Machine-learning estimates, not calculations

TaN (101̄1) (P6̄2m) covered by monoclinic CoGe (100)
functional: estimated r²SCAN+rVV10
ideal work of separation (W_sep): 2.81 J/m²

P-421c Pd4S(100) on Pm-3m FeNi3(111)
functional: estimated r²SCAN+rVV10
ideal work of separation (W_sep): 3.46 J/m²

rock-salt NdTe (100) covered by hexagonal Ru (0001)
functional: estimated r²SCAN+rVV10
ideal work of separation (W_sep): 2.38 J/m²

cubic GaAs (100) covered by tetragonal Ga₂AsP (001) [zincblende (100)]
functional: estimated r²SCAN+rVV10
ideal work of separation (W_sep): 2.77 J/m²